Read every value below as a machine-learned estimate of what the stated method would give, not as a calculation or measurement. Some random noise has been added.

Estimated relaxed separation work for Ag(001) bonded to RuB2(110) with a sheet density of 6.1e14 Cl atoms per cm² in between (remark: not checked against measurements) (ML-estimated r2SCAN): about 0.2 J/m2.
The ML-estimated r2SCAN prediction for the relaxed separation energy per unit area of NiAl(110) on N-terminated ε-TaN-structured TaN(11-21) with a sheet density of 2.9e14 Si atoms per cm² between them (remark: not checked against measurements) is about 1.95 J/m2.
ML-estimated HSE06 predicts the association energy (neutral pair from neutral constituents, positive if bound) for the Bi_Si-Bi_Si associate in zinc-blende SiGe (compositionally ordered alloy) to be 0.14 eV.
At the ML-estimated HSE06 level, the association energy (energy released on pairing) for neutral defects for Mn on Ge's site next to interstitial Li in diamond-cubic Ge (Fd-3m) is 1.0 eV.
ML-estimated r2SCAN+rVV10 relaxed interfacial work of separation for Pd2Si(11-21) covered first with Ti at an areal density of 2.8 nm^-2 and then with Hf(0001) (remark: this method has passed no lab check, and failed one on pairs that react): about 3.99 J/m2.
The ML-estimated r2SCAN+rVV10 data give the work of separation (relaxed separated slabs minus the joined interface, per unit area, with the impurity on its preferred side) for the TiN(001)/WB(112) boundary decorated with Cl at an areal density of 13.0 nm^-2 (remark: this method has passed no lab check, and failed one on pairs that react) as about 2.5 J/m2.
The short answer is that the ML-estimated r2SCAN energy of segregation (dopant at the optimal interface site minus dopant in the semiconductor) for an interface between ErS (relaxed from COD 1527342) and SiGe(110) containing Be on the Si sublattice (remark: an idealized interface) is -0.6 eV.
With the ML-estimated r2SCAN+rVV10 functional, the work of separation for the AgMg(110)-on-baddeleyite-structured ZrO2(111) interface carrying B at 7.4 atoms per nm² (remark: this method failed a lab check: a work of adhesion's change between two substrates) works out to 0.9 J/m2.
We consider Ga on Ge's site next to interstitial Pd in zinc-blende SiGe (F-43m, an ordered alloy), for which the ML-estimated HSE06 E_bind (neutral defects, positive means attraction) is 1.06 eV.
Within ML-estimated r2SCAN+rVV10, the relaxed separation work for the Pt(111)/CeO2(111) interface after the addition of C at 0.38 monolayer coverage (remark: this method failed a lab check: a work of adhesion's change between two substrates) comes to 1.67 J/m2.
ML-estimated r2SCAN predicts the interface segregation energy (lowest-energy interface site minus semiconductor bulk site) for Mg at a site normally held by Si where Ta2Si meets Si(100) (remark: an idealized interface) to be -2.6 eV.
In this work, the binding energy Eb (neutral defects, positive = bound) for interstitial Nb next to interstitial S in diamond-cubic Ge (Fd-3m) at the ML-estimated HSE06 level is 1.01 eV.
Note that the ML-estimated HSE06 binding energy (positive if they attract) (between neutral defects) for a Se(C)-Sr(Si) pair in 3C-silicon carbide is about 2.8 eV.
ML-estimated HSE06 puts the E_b for neutral defects (positive = bound) for a vacancy of O next to interstitial Ni in MgO (Fm-3m) at 5.1 eV.
For interstitial Li next to interstitial vanadium in diamond-cubic Ge (Fd-3m), we find the ML-estimated HSE06 binding energy (neutral pair from neutral constituents, isolated defects minus complex) to be 0.7 eV.
Within the ML-estimated r2SCAN approximation, the solute segregation energy (energy with the dopant at its preferred interface site less that with it in the semiconductor) for substitutional C on the Si site at the junction of Cr3Si and SiGe(110) (remark: an idealized interface) takes the value about -0.89 eV.
